Surrogate-model predictions

bcc V(110) on a cuprite Cu2O(110) substrate by ML-r2SCAN+rVV10 (remark: this method failed a lab check: work of separation) => work of separation 4 J/m²
δ-NbN(100) on a cubic LaAlO3(110) substrate by ML-r2SCAN+rVV10 (remark: this method failed a lab check: work of separation) => work of separation 1.8 J/m²
cubic TiIr3(100) on a cubic Cu3Au(111) substrate by ML-r2SCAN+rVV10 => work of separation 4 J/m²
orthorhombic PtGe2(010) on a monoclinic Ir4Si5(001) substrate by ML-r2SCAN+rVV10 => work of separation 2.8 J/m²
hexagonal TaSi2(0001) on a bcc Li(100) substrate by ML-r2SCAN+rVV10 => work of separation 2 J/m²
La(111) on Ti-terminated Ti2SC(0001) (211 MAX type) by ML-r2SCAN+rVV10 (remark: this method has passed no lab check, and failed one on pairs that react) => work of separation 2.6 J/m²
hexagonal LaCu2(0001) on a rhombohedral Tl2O(0001) substrate by ML-r2SCAN+rVV10 (remark: this method failed a lab check: work of separation) => work of separation 1 J/m²
hexagonal Nb2AlC(0001) on an orthorhombic GdAlO3(110) substrate by ML-r2SCAN+rVV10 (remark: this method failed a lab check: work of separation) => work of separation 2.1 J/m²
WC-type MoP(10-11) on an α-SeO2(100) substrate by ML-r2SCAN+rVV10 (remark: this method failed a lab check: work of separation) => work of separation 1.3 J/m²
cubic OsSi(100) on a hexagonal BaNiO3(11-20) substrate by ML-r2SCAN+rVV10 => work of separation 2.7 J/m²
Ibam Na3AgO2(001) on Fm-3m MgSe(100) by ML-r2SCAN+rVV10 => work of separation 0.5 J/m²
trigonal PtSe2(0001) on a cubic LaRu2(111) substrate by ML-r2SCAN+rVV10 => work of separation 1.7 J/m²